Learned estimates of DFT results for materials that may not exist (not calculations):

Ga7AlO12 (space group R-3) | ML-r²SCAN | conduction-band effective mass: 0.3 mₑ
NaTlK$_2$Te$_2$ (space group P$\bar{3}$m1) | ML-r2SCAN+rVV10 | conduction-band effective mass: 0.4 mₑ
Li$_3$Sb$_2$Se$_3$I (space group P2$_1$) | ML-r2SCAN+rVV10 | conduction-band effective mass: 0.4 mₑ
CaSn(CO$_3$)$_2$ (space group P2$_1$) | ML-r²SCAN | conduction-band effective mass: 2.6 mₑ
Mg$_3$Al$_2$Ge$_3$O$_{12}$ (space group Ia$\bar{3}$d) | ML-r²SCAN | conduction-band effective mass: 0.4 mₑ
CuGa$_2$I$_8$ (space group C2/m) | ML-r2SCAN+rVV10 | conduction-band effective mass: 5 mₑ
LaNF (space group C2/m) | ML-r²SCAN | conduction-band effective mass: 1.7 mₑ
Cs$_2$CdP$_2$Te$_6$ (space group P$\bar{1}$) | ML-r2SCAN+rVV10 | conduction-band effective mass: 0.7 mₑ
Ac$_4$ScMo$_2$AuO$_{12}$ (space group P2$_1$/c) | ML-r2SCAN+U+rVV10 | conduction-band effective mass: 1.7 mₑ
BaMgTe$_2$ (space group R$\bar{3}$m) | ML-r2SCAN+rVV10 | conduction-band effective mass: 0.4 mₑ
MgZr3O4N2 (space group P1) | ML-r2SCAN+rVV10 | conduction-band effective mass: 1.4 mₑ
C20H22BrF6N2O6Sb (space group P-1) | ML-r2SCAN+rVV10 | conduction-band effective mass: 11 mₑ
W2O3(PO4)2 (space group P42/m) | ML-r2SCAN+rVV10 | conduction-band effective mass: 2.6 mₑ
CaGdZn$_3$GaO$_7$ (space group P6$_3$mc) | ML-r²SCAN | conduction-band effective mass: 0.4 mₑ
Cd$_3$Ga$_2$S$_6$ (space group Fdd2) | ML-r²SCAN | conduction-band effective mass: 0.22 mₑ
Sr$_2$PdSe (space group R$\bar{3}$m) | ML-HSE06 + spin-orbit coupling | conduction-band effective mass: 0.3 mₑ